Machine-learning estimates, not calculations

According to ML-predicted DFT-HSE06, the Li–Li complex (Li_Hf–Li_i) in monoclinic hafnium(IV) oxide (No. 14) (remark: shallow levels aren't counted) has a (+2/+1) double donor level above the valence band of 0.33 eV.